ML-r2SCAN+rVV10 gives a-Ge$_{7}$Te$_{80}$Se$_{13}$ (remark: a learned potential made the glass) a density of 5.49 g/cm³.
ML-r2SCAN+rVV10 gives a-Si$_{0.59}$Mg$_{0.17}$Al$_{0.13}$Y$_{0.11}$O$_{1.537}$N$_{0.116}$ (remark: a learned potential made the glass) a density of 2.97 g/cm³.